Surrogate-model predictions

When the 1NN complex of a single Si atom replacing W with substitutional Si on the W site in 2H-WS2 is calculated with estimated HSE06 (remark: shallow levels aren't counted), the transition level above valence band (0/-1) is 0.18 eV.

We ran ML-estimated HSE06 on As on O's site next to Li on Zn's site in InGaZnO4 [P2/m] (an ordered alloy) and found that its binding energy (positive if they attract) (between neutral defects) is 2.03 eV.

When Pd_int with charge +1 in α-Al2O3 is calculated with ML-predicted HSE06, the migration barrier is 1.89 eV.

When substitutional tellurium on the carbon sublattice beside a Te_C substitution in 4H-SiC is calculated with ML-HSE06, the binding energy associated with Te_C(+2) + Te_C(+2) → Te_C–Te_C(+4) is -1.72 eV.

We ran ML-predicted r2SCAN on migration of interstitial B in Ga2O3 [C2/m] (β-phase, charge +1) and found that its rate-limiting migration barrier is 1.4 eV.

When carbon at a nitrogen site paired with niobium on the gallium site in wurtzite GaN is calculated with estimated HSE06, the pair binding energy (C_N(-1) + Nb_Ga(+1) → C_N–Nb_Ga(0)) is 0.81 eV.

We ran ML-estimated HSE06 on the first-neighbour pair formed by a single Cr interstitial and one Si atom in place of a host P atom in ZB InP (remark: shallow levels aren't counted) and found that its thermodynamic charge transition level (+1/0) from the valence band is 0.84 eV.

When Ga on the Zr sublattice paired with the Ta_Hf substitutional defect at nearest-neighbour distance in HfZrO4 [Pc] (an ordered alloy) is calculated with ML-HSE06 (remark: shallow levels aren't counted), the -4/-5 level relative to the VBM is 5.53 eV.

We ran surrogate HSE06 on In substituting for Al paired with Zn on the Al sublattice at nearest-neighbour distance in wurtzite AlN and found that its binding energy of the pair in charge state +1 is 0.01 eV.

When interstitial Co in the +3 charge state in tetragonal ZrO2 is calculated with ML-estimated r2SCAN, the migration barrier is 2.38 eV.

We ran surrogate HSE06 on B on Hf's site next to Y on Hf's site in monoclinic HfO2 and found that its binding energy, neutral complex from neutral partners is 1.6 eV.

We ran surrogate HSE06 on Al occupying one In site as a nearest neighbour of Ta at a site normally held by In in bixbyite In2O3 and found that its binding energy for E_F pinned at the conduction band's bottom is 0.11 eV.

We ran surrogate HSE06 on the Sn_Zn-V_Se pair in zinc-blende ZnSe and found that its binding energy (positive if they attract) (Sn_Zn(0) + v_Se(0) → Sn_Zn–v_Se(0)) is 1.55 eV.

When a nearest-neighbor pair of a lithium atom at an interstitial site and nitrogen replacing a silicon atom in silicon is calculated with ML-HSE06, the binding energy for N_Si(0) + Li_i(+1) → N_Si–Li_i(+1) is 0.31 eV.

When O atom at an interstitial site [-2] in germanium is calculated with ML-r2SCAN, the migration enthalpy is 1.22 eV.

When interstitial Ca, q = +2 in BN (zinc-blende) is calculated with ML-estimated r2SCAN, the migration energy is 2.04 eV.

We ran surrogate HSE06 on a complex of an interstitial Cu atom and Cd at a site normally held by Be at nearest-neighbour separation in wurtzite BeO (remark: shallow levels aren't counted) and found that its thermodynamic charge transition level (+1/-1) from the valence band is 6.94 eV.

We ran surrogate HSE06 on Sc on Mg's site next to interstitial H in periclase (MgO) and found that its neutral-state association energy is 3.23 eV.

When Ca at a Si site beside As in place of one Si atom in α-quartz SiO2 is calculated with ML-estimated HSE06, the binding energy when E_F lies at mid-gap is 2.58 eV.

We ran ML-HSE06 on a nearest-neighbor pair of substitutional Na on the Sn sublattice and B in place of one Sn atom in tetragonal SnO and found that its binding energy of the neutral pair is 1 eV.

We ran ML-r2SCAN on the interstitial Si atom in charge state +1 in BAs [F-43m] (zinc-blende) and found that its migration energy is 1.43 eV.

We ran ML-HSE06 on Ta on Sn's site next to interstitial Cu in rutile SnO2 (remark: shallow levels aren't counted) and found that its transition level above valence band (+3/+2) is 1.1 eV.

We ran estimated r2SCAN on the Ge_Zn-V_Zn pair in charge state -2 in zinc-blende ZnTe and found that its energy barrier for diffusion (excluding formation) is 1.48 eV.

We ran surrogate HSE06 on the nearest-neighbour configuration of interstitial Cu and substitutional Re on the Zn site in wurtzite ZnO and found that its E_B (neutral) is -0.03 eV.